Estimated by a model fitted to DFT

{"formula": "α-W(100) deposited on cubic C(100)", "xc": "ML-predicted r2SCAN+rVV10", "remark": "this method failed a lab check: work of separation", "interfacial work of separation [J m-2]": 4.42}
{"formula": "hexagonal Ru(10-11) deposited on fcc Cu(110)", "xc": "ML-predicted r2SCAN+rVV10", "interfacial work of separation [J m-2]": 3.97}
{"formula": "cubic Ir3Ge7(100) deposited on tetragonal PdHg(111)", "xc": "ML-predicted r2SCAN+rVV10", "interfacial work of separation [J m-2]": 2.38}
{"formula": "hexagonal Cr2AlC(0001) deposited on hexagonal C(0001)", "xc": "ML-predicted r2SCAN+rVV10", "interfacial work of separation [J m-2]": 1.58}
{"formula": "ZrSi2-type HfGe2(010) deposited on cubic LaRh2(110)", "xc": "ML-predicted r2SCAN+rVV10", "interfacial work of separation [J m-2]": 3.45}
{"formula": "monoclinic As2S3(010) deposited on orthorhombic BiInO3(010)", "xc": "ML-predicted r2SCAN+rVV10", "interfacial work of separation [J m-2]": 0.55}
{"formula": "tetragonal Ir3Si(001) deposited on cubic RhSi(100)", "xc": "ML-predicted r2SCAN+rVV10", "interfacial work of separation [J m-2]": 4.18}
{"formula": "cubic Rb2SnCl6(100) deposited on cubic Ca3SnO(110)", "xc": "ML-predicted r2SCAN+rVV10", "interfacial work of separation [J m-2]": 1.48}
{"formula": "hexagonal Ru(0001) deposited on orthorhombic Cu3Sn(100)", "xc": "ML-predicted r2SCAN+rVV10", "interfacial work of separation [J m-2]": 4.09}
{"formula": "hexagonal Ti2AlC(0001) deposited on perovskite Ti3AlN(111)", "xc": "ML-predicted r2SCAN+rVV10", "interfacial work of separation [J m-2]": 5.12}
{"formula": "delafossite PtCoO2(01-12) deposited on cubic YSe(100)", "xc": "ML-predicted r2SCAN+rVV10", "interfacial work of separation [J m-2]": 2.4}
{"formula": "hexagonal NbSe2(0001) deposited on rhombohedral B6As(01-12)", "xc": "ML-predicted r2SCAN+rVV10", "remark": "this method failed a lab check: work of separation", "interfacial work of separation [J m-2]": 1.26}
{"formula": "trigonal Ta2C(10-10) deposited on cubic MgAu(111)", "xc": "ML-predicted r2SCAN+rVV10", "interfacial work of separation [J m-2]": 3.34}
{"formula": "hexagonal LaCu2(10-10) deposited on tetragonal NbTe4(100)", "xc": "ML-predicted r2SCAN+rVV10", "interfacial work of separation [J m-2]": 2.06}
{"formula": "cubic RbAu(110) deposited on tetragonal Ba2CaWO6(101)", "xc": "ML-predicted r2SCAN+rVV10", "interfacial work of separation [J m-2]": 1}
{"formula": "TiN(001) on B-ended ZrB2(0001) (aluminium diboride structure)", "xc": "ML-predicted r2SCAN+rVV10", "remark": "this method has passed no lab check, and failed one on pairs that react", "interfacial work of separation [J m-2]": 2.79}
{"formula": "hexagonal Ti2AlC(0001) deposited on orthorhombic CsS(010)", "xc": "ML-predicted r2SCAN+rVV10", "remark": "this method failed a lab check: work of separation", "interfacial work of separation [J m-2]": 1.65}
{"formula": "TaN(10-11) (P-6m2) deposited on hexagonal Zr5Si3(10-10)", "xc": "ML-predicted r2SCAN+rVV10", "interfacial work of separation [J m-2]": 3.78}
{"formula": "Ta(110) on TiSi(110) (FeB structure)", "xc": "ML-predicted r2SCAN+rVV10", "remark": "this method has passed no lab check, and failed one on pairs that react", "interfacial work of separation [J m-2]": 3.61}
{"formula": "fcc Pt(100) deposited on half-Heusler TaRuSb(110)", "xc": "ML-predicted r2SCAN+rVV10", "remark": "this method failed a lab check: work of separation", "interfacial work of separation [J m-2]": 4.43}
{"formula": "orthorhombic Hf3AlN(021) deposited on rhombohedral ScAlCO(10-11)", "xc": "ML-predicted r2SCAN+rVV10", "remark": "this method failed a lab check: work of separation", "interfacial work of separation [J m-2]": 2.85}
{"formula": "rhombohedral Sb(0001) deposited on tetragonal La2Pd2O5(100)", "xc": "ML-predicted r2SCAN+rVV10", "remark": "this method failed a lab check: work of separation", "interfacial work of separation [J m-2]": 0.56}
{"formula": "orthorhombic Ag3PS4(010) deposited on rock-salt KF(100)", "xc": "ML-predicted r2SCAN+rVV10", "interfacial work of separation [J m-2]": 0.23}
{"formula": "hexagonal Ho(0001) deposited on orthorhombic BaSiN2(010)", "xc": "ML-predicted r2SCAN+rVV10", "remark": "this method failed a lab check: work of separation", "interfacial work of separation [J m-2]": 1.02}
{"formula": "P63/mmc Ti2GaN(0001) on Fd-3m LiGa(111)", "xc": "ML-predicted r2SCAN+rVV10", "interfacial work of separation [J m-2]": 2.47}
{"formula": "monoclinic Ni3Sn4(100) deposited on hexagonal Ti(0001)", "xc": "ML-predicted r2SCAN+rVV10", "interfacial work of separation [J m-2]": 4.02}
{"formula": "tetragonal NiF2(100) deposited on chalcopyrite AgInTe2(110)", "xc": "ML-predicted r2SCAN+rVV10", "interfacial work of separation [J m-2]": 0.45}
{"formula": "rhombohedral Ba2PCl(10-14) deposited on cubic RbF(100)", "xc": "ML-predicted r2SCAN+rVV10", "interfacial work of separation [J m-2]": 0.42}
{"formula": "tetragonal Ni3P(110) deposited on trigonal Ge2Sb2Te5(0001)", "xc": "ML-predicted r2SCAN+rVV10", "remark": "this method failed a lab check: work of separation", "interfacial work of separation [J m-2]": 0.99}
{"formula": "Fd-3m Si(100) on I4/mmm Tb2O2Te(102)", "xc": "ML-predicted r2SCAN+rVV10", "interfacial work of separation [J m-2]": 1.55}
{"formula": "CrB-type NiB(010) deposited on rock-salt GdSb(100)", "xc": "ML-predicted r2SCAN+rVV10", "interfacial work of separation [J m-2]": 1.79}
{"formula": "cubic CoAl2O4(110) deposited on orthorhombic LaFeO3(100)", "xc": "ML-predicted r2SCAN+rVV10", "interfacial work of separation [J m-2]": 3.06}